SnPd4La2Ge3 (P-4m2)
functional: ML-r2SCAN meta-GGA
C66: 25.6 GPa

VPt7Mg2Si3 (I-4m2)
functional: ML-r2SCAN meta-GGA
C66: 85.6 GPa

AlCu2Au6 (Fmmm)
functional: ML-r2SCAN meta-GGA
C66: 45.0 GPa

SnMg2Ge2 (I4/mmm)
functional: ML-r2SCAN meta-GGA
C66: 24.2 GPa

Au4Zr3Ge (I4/mmm)
functional: ML-r2SCAN meta-GGA
C66: 26.5 GPa

Rh5Mg2P2 (P4/mmm)
functional: ML-r2SCAN meta-GGA
C66: 88.3 GPa

PbHgBi2 (Cmcm)
functional: ML-r2SCAN meta-GGA
C66: 9.0 GPa

GaCuS2 (I-42d)
functional: ML-r2SCAN meta-GGA
C66: 57.1 GPa

AuSnSi2 (P4/mmm)
functional: ML-r2SCAN meta-GGA
C66: 33.4 GPa

Hf2O2I3 (I-4m2)
functional: ML-r2SCAN+U
C66: 40.2 GPa

Ga7Mn5Pd (Cm)
functional: ML-r2SCAN meta-GGA
C66: 48.2 GPa

Zn5Ti4Y (P4/mmm)
functional: ML-r2SCAN meta-GGA
C66: 91.5 GPa

Sc2RhCuAu4 (Amm2)
functional: ML-r2SCAN meta-GGA
C66: 64.3 GPa

Mg5SeS4 (I4/m)
functional: ML-r2SCAN+rVV10
C66: 53.5 GPa

CuMoTi3 (Cmcm)
functional: ML-r2SCAN meta-GGA
C66: 62.5 GPa

La4Ni2C (C2/m)
functional: ML-r2SCAN meta-GGA
C66: 13.0 GPa